Surrogate-model predictions

Within ML-estimated HSE06, Na atom at an interstitial site [+1] in tetragonal ZrO2 is found to have a migration barrier of 1.95 eV. Within ML-estimated r2SCAN, interstitial Au atoms in the -1 charge state in anatase TiO2 is found to have a migration enthalpy of 1.03 eV. Within estimated HSE06, Be at an interstitial site next to the H_i defect in rhombohedral perovskite LaAlO3 is found to have an equilibrium binding energy at the conduction band's bottom of 0.51 eV. A nearest-neighbor pair of tin in place of one gallium atom and arsenic on the oxygen site in β-Ga2O3 in C2/m was studied in ML-estimated HSE06 (remark: shallow levels aren't counted), where its +6/+4 level relative to the VBM equals 0.83 eV. A single As atom replacing Si in the first coordination shell of H at an interstitial site in β-Si3N4 was studied in ML-predicted HSE06, where its pair binding energy at total charge +2 equals -0.75 eV. Within ML-HSE06, an interstitial Ni atom as a nearest neighbour of a single Li interstitial in C in Fd-3m is found to have a neutral-state association energy of 2.31 eV. Within estimated r2SCAN, the interstitial P atom, q = +3 in WS2 (bulk 2H) is found to have a migration enthalpy of 1.31 eV. An extra, interstitial oxygen atom beside antimony in place of one lanthanum atom in hexagonal La2O3 was studied in surrogate HSE06, where its pair binding energy at total charge -2 equals 0.73 eV. The first-neighbour pair formed by Cr at an interstitial site and interstitial Cl in diamond cubic Si in Fd-3m was studied in estimated HSE06 (remark: shallow levels aren't counted), where its thermodynamic charge transition level (+1/0) from the valence band equals 0.99 eV. Within ML-HSE06, the 1NN complex of I substituting for O with a single Al atom replacing Ga in crystalline InGaZnO4, with Ga and Zn ordered in rows is found to have a binding energy with pair and constituents neutral of 0.12 eV. Within ML-HSE06, the As_O-Sn_Ge complex in rutile GeO2 is found to have an energy lowering upon pairing, As_O(+1) + Sn_Ge(0) → As_O–Sn_Ge(+1) of 0.03 eV. Within ML-predicted HSE06, Zn on Ge's site next to a vacancy of Ge in diamond-cubic Ge (remark: shallow levels aren't counted) is found to have a ε(0/-1) − E_V of 0.06 eV.